Surrogate-model predictions

| Formula | Method | Remark | Result |
|---|---|---|---|
| L12 ScRh3(110)/α-Al(111) stack | estimated r²SCAN+rVV10 | - | work per unit area to separate the interface into two free surfaces 4.95 J m-2 |
| Ta(110) on C(0001) (graphite structure) | estimated r²SCAN+rVV10 | this method failed its lab check | reversible work per unit area to separate the interface into two free surfaces 1.18 J m-2 |
| cubic HfC(100)/cubic ScAl3(100) stack | estimated r²SCAN+rVV10 | - | work per unit area to separate the interface into two free surfaces 2.33 J m-2 |
| orthorhombic PtSi(101)/tetragonal Mo2B(101) stack | estimated r²SCAN+rVV10 | - | work per unit area to separate the interface into two free surfaces 3.72 J m-2 |
| hexagonal Nb3Se4(11-20)/trigonal HfTe2(0001) stack | estimated r²SCAN+rVV10 | - | work per unit area to separate the interface into two free surfaces 0.25 J m-2 |
| cubic VN(100)/tetragonal SmSF(001) stack | estimated r²SCAN+rVV10 | this method failed a lab check: work of separation | work per unit area to separate the interface into two free surfaces 0.86 J m-2 |
| Pnma PrScO3(001) on P-4m2 InGaP2(112) [zincblende (110)] | estimated r²SCAN+rVV10 | - | work per unit area to separate the interface into two free surfaces 1.36 J m-2 |
| cubic CdTe(100)/tetragonal PrOCl(001) stack | estimated r²SCAN+rVV10 | - | work per unit area to separate the interface into two free surfaces 0.22 J m-2 |
| Im-3m Ta(100) on P63/mmc Ta4AlC3(0001) | estimated r²SCAN+rVV10 | - | work per unit area to separate the interface into two free surfaces 4.4 J m-2 |
| hexagonal YB2(10-11)/rhombohedral SrCN2(01-12) stack | estimated r²SCAN+rVV10 | this method failed a lab check: work of separation | work per unit area to separate the interface into two free surfaces 1.09 J m-2 |
| bcc V(110)/orthorhombic ZrTe5(021) stack | estimated r²SCAN+rVV10 | - | work per unit area to separate the interface into two free surfaces 2.25 J m-2 |
| monoclinic YTaO4(001)/cubic Cu3NbSe4(110) stack | estimated r²SCAN+rVV10 | - | work per unit area to separate the interface into two free surfaces 0.8 J m-2 |
| rhombohedral CuAlO2(01-12)/tetragonal BaWO4(001) stack | estimated r²SCAN+rVV10 | - | work per unit area to separate the interface into two free surfaces 0.87 J m-2 |
| rhombohedral ZnGeO3(0001)/cubic CuI(111)B stack | estimated r²SCAN+rVV10 | - | work per unit area to separate the interface into two free surfaces 0.44 J m-2 |
| hexagonal CuScO2(11-20)/cubic SrTiO3(100) stack | estimated r²SCAN+rVV10 | - | work per unit area to separate the interface into two free surfaces 1.57 J m-2 |
| cubic Fe(110)/tetragonal BaS3(100) stack | estimated r²SCAN+rVV10 | this method failed a lab check: work of separation | work per unit area to separate the interface into two free surfaces 2.52 J m-2 |
| P21/m Bi2In4S9(001) on Pa-3 SrN2O6(110) | estimated r²SCAN+rVV10 | - | work per unit area to separate the interface into two free surfaces 0.37 J m-2 |
| ThO2(110) (fluorite type)/Mo(110) interface | estimated r²SCAN+rVV10 | this method failed a lab check: a work of adhesion's change between two substrates | reversible work per unit area to separate the interface into two free surfaces 1.36 J m-2 |
| orthorhombic CoGe2(110)/tetragonal Sn(100) stack | estimated r²SCAN+rVV10 | - | work per unit area to separate the interface into two free surfaces 2.02 J m-2 |
| orthorhombic Nb2C(100)/β-NaN3(11-20) stack | estimated r²SCAN+rVV10 | this method failed a lab check: work of separation | work per unit area to separate the interface into two free surfaces 1.14 J m-2 |
| F-43m ZnSe(111)A on R-3m NaHoS2(0001) | estimated r²SCAN+rVV10 | - | work per unit area to separate the interface into two free surfaces 0.58 J m-2 |
| P6/mmm TiB2(0001) on Pnma PtSi(011) | estimated r²SCAN+rVV10 | - | work per unit area to separate the interface into two free surfaces 4.34 J m-2 |
| fcc Pd(111)/cubic VH2(110) stack | estimated r²SCAN+rVV10 | - | work per unit area to separate the interface into two free surfaces 3.75 J m-2 |
| cubic Ca(110)/trigonal MgO2H2(0001) stack | estimated r²SCAN+rVV10 | this method failed a lab check: work of separation | work per unit area to separate the interface into two free surfaces 0.7 J m-2 |
| cubic LaMg(110)/tetragonal SnO2(100) stack | estimated r²SCAN+rVV10 | this method failed a lab check: work of separation | work per unit area to separate the interface into two free surfaces 4.93 J m-2 |
| Pnma NiSi(001) on Im-3m Li(100) | estimated r²SCAN+rVV10 | - | work per unit area to separate the interface into two free surfaces 2.61 J m-2 |
| pyrochlore Gd2Ti2O7(100)/rhombohedral MgPdF6(01-12) stack | estimated r²SCAN+rVV10 | - | work per unit area to separate the interface into two free surfaces 1.49 J m-2 |
| trigonal Ti2O(01-11)/zircon-type CaCrO4(110) stack | estimated r²SCAN+rVV10 | this method failed a lab check: work of separation | work per unit area to separate the interface into two free surfaces 2.43 J m-2 |
| cubic ScS(100)/marcasite-type CuSe2(010) stack | estimated r²SCAN+rVV10 | - | work per unit area to separate the interface into two free surfaces 1.44 J m-2 |
| α2-Ti3Al(0001)/hexagonal WB2(0001) stack | estimated r²SCAN+rVV10 | - | work per unit area to separate the interface into two free surfaces 6.35 J m-2 |
| cubic LaMg(110)/monoclinic Sb2AsS2(20-1) stack | estimated r²SCAN+rVV10 | this method failed a lab check: work of separation | work per unit area to separate the interface into two free surfaces 1.57 J m-2 |
| hexagonal Ni3N(0001)/hexagonal Sc5Si3(0001) stack | estimated r²SCAN+rVV10 | - | work per unit area to separate the interface into two free surfaces 3.92 J m-2 |